# Approximate values from a learned model for possibly hypothetical materials

formula  method  remark  electron barrier [eV]
a-Ti0.6Ga0.4O1.8/InSb gate stack  ML-r2SCAN with hybrid band edges  a learned potential made the glass; this method failed a lab check  2.05